Formula & Space group & System & Method & Result \\
\hline
O3RhV & #65 & - & ML-HSE06 hybrid DFT & estimated electronic band gap 0.25 eV \\
film of ZnTe(110) on La3TaO7(100) & - & - & ML-r2SCAN+rVV10 with HSE06 band edges & valence band lineup (ZnTe measured from La3TaO7) 1.62 eV \\
Al6Ge2Ni & #189 & - & ML-r2SCAN meta-GGA & bulk elastic modulus 94 GPa \\
CFe2SiTi & #63 & (130) slab & ML-r2SCAN meta-GGA & OH adsorption energy (r2SCAN) -1.23 eV \\
GePd2Sb & #26 & - & ML-r2SCAN meta-GGA & bulk elastic modulus 118 GPa \\
film of cubic ZnS(110) on MgTiO3(01-12) & - & - & ML-r2SCAN+rVV10 with HSE06 band edges & valence band lineup (ZnS measured from MgTiO3) 1.97 eV \\
LiNbO3(11−20) with a Sn(100) overlayer & - & - & ML-r2SCAN+rVV10 with HSE06 band edges & electron injection barrier 0.65 eV \\
AgC2SnTi4 & #65 & - & ML-r2SCAN meta-GGA & ωp 3.08 eV \\